Na1 Rb1 S3 Zr1 (space group C2/c) by ML-r2SCAN+rVV10 → rigidity modulus 14.5 GPa
Ca1 O8 Pt1 V2 (space group C2/m) by ML-r2SCAN+rVV10 → rigidity modulus 36.8 GPa